Rough figures, taken from calculations and perturbed at random

With approximate HSE06, we obtain for a V(P) center in zinc-blende GaP (F-43m) (remark: v_P can rearrange into a lower defect) a (+/-) charge transition level above the VBM of 1.09 eV.

Calculations on F(O)-Ti(Hf) in hafnon (HfSiO4) with approximate HSE06 yield a (0/-) charge transition level above the VBM of 6.14 eV.

Calculations on Hf on Si's site next to interstitial O in α-quartz SiO2 (P3221) with approximate HSE06 (remark: Hf_Si–O_i(+1) is lower with its parts further apart) yield a (2+/+) charge transition level above the VBM of 1.22 eV.

With approximate HSE06, we obtain for Ge on Al's site next to Zr on Al's site in wurtzite AlN (P63mc) a (0/-) charge transition level above the VBM of 4.27 eV.

Calculations on Be(B)-V(B) in cubic BN with approximate HSE06 (remark: Be_B–v_B can rearrange into a lower defect) yield a (0/-) charge transition level above the VBM of 0.85 eV.

Calculations on Ti(Hf)-V(O) in monoclinic HfO2 with approximate HSE06 yield a (-/2-) charge transition level above the VBM of 5.02 eV.

With approximate HSE06, we obtain for Ga(Sn)-Y(Sn) in tetragonal SnO a (2+/0) charge transition level above the VBM of 0.82 eV.

With approximate HSE06, we obtain for substitutional vanadium on the Si site complexed with a missing Si atom in 4H-SiC (remark: vanadium_Si–v_Si can rearrange into a lower defect) a (-/2-) charge transition level above the VBM of 2.82 eV.

Calculations on Be(Ga)-V(Ga) in β-Ga2O3 with approximate HSE06 (remark: Be_Ga–v_Ga can rearrange into a lower defect) yield a (2-/3-) charge transition level above the VBM of 2.07 eV.

With approximate HSE06, we obtain for Al(Zr)-La(Hf) in ordered Hf0.5Zr0.5O2 (Pc) (an ordered alloy) (remark: the host may rearrange around Al_Zr–La_Hf(0)) a (0/2-) charge transition level above the VBM of 2.12 eV.

Calculations on Ge(Si)-Pt(Si) in Si-I with approximate HSE06 yield a (2+/+) charge transition level above the VBM of -0.61 eV.

Calculations on F(O)-Ga(Zr) in monoclinic ZrO2 (P2_1/c) with approximate HSE06 yield a (+/0) charge transition level above the VBM of 0.76 eV.